| formula | space group | case | theory | remark | result |
|---|---|---|---|---|---|
| SrBe₂Zn | Cmmm | - | ML-r2SCAN+rVV10 | - | predicted energy band gap 0.00 eV |
| ordered Ga₀.₈₇₅Al₀.₁₂₅P | F-43m | C atom occupying a P lattice site, at the chemical potential limit most favorable to the defect | ML-r2SCAN with HSE06 band edges | further charges may be stable | formation energy with the Fermi level at midgap 1.16 eV |
| Hf8Cr4N | Imma | - | ML-DFT-r2SCAN | - | G-modulus 65 GPa |
| monolayer h-BN on Sn(100) | - | - | ML-r2SCAN+rVV10 with HSE06 band edges | this method failed a lab check | n-type Schottky barrier 2.83 eV |
| Sr₈CoIn₃ | P6₃mc | - | ML-DFT-r2SCAN | - | ΔEf -0.25 eV/atom |
| NaInFe₃Br₁₄ | P-1 | - | ML-r2SCAN+U+rVV10 | - | predicted energy band gap 1.43 eV |
| CuZn(110) on a HfGeO₄(001) substrate | - | - | ML-r2SCAN+rVV10 | this method failed a lab check | work of separation 0.70 J m-2 |
| Ni₃Zn₃(TeO₆)(PO₄)₂ | P321 | - | ML-DFT-r2SCAN | - | ε(0) 9.6 |